Task: estimate the ML-r²SCAN result for TiCd$_{2}$O$_{4}$ in No. 62 (T = 300 K).
Answer: median phonon group velocity (heat-carrying modes) 2.31 km s⁻¹

Q: What does ML-r²SCAN+U give for Ga$_{8}$CoZn$_{3}$O$_{16}$ in No. 115 (T = 300 K)?
A: The median phonon group velocity (heat-carrying modes) is 3.75 km s⁻¹.

Q: What does ML-r²SCAN+rVV10 give for Mo$_{8}$FeLi$_{4}$S$_{12}$ in No. 2 (T = 300 K)?
A: The median phonon group velocity (heat-carrying modes) is 2.80 km s⁻¹.

Task: estimate the ML-r²SCAN result for ZnBe$_{2}$MgP$_{4}$S$_{14}$ in No. 4 (T = 300 K).
Answer: median phonon group velocity (heat-carrying modes) 2.52 km s⁻¹

Q: What does ML-r²SCAN+rVV10 give for RaSnOTe in Pnma (at 300 K)?
A: The median phonon group velocity (heat-carrying modes) is 1.39 km s⁻¹.

Q: What does ML-r²SCAN+rVV10 give for LaKGeS$_{4}$ in No. 4 (T = 300 K)?
A: The median phonon group velocity (heat-carrying modes) is 1.92 km s⁻¹.

Task: estimate the ML-r²SCAN result for Cu2InScSe2S2 in P1 (at 300 K).
Answer: median phonon group velocity (heat-carrying modes) 2.11 km s⁻¹

Q: What does ML-r²SCAN+rVV10 give for Rb2GeAs2 in Ibam (at 300 K)?
A: The median phonon group velocity (heat-carrying modes) is 1.70 km s⁻¹.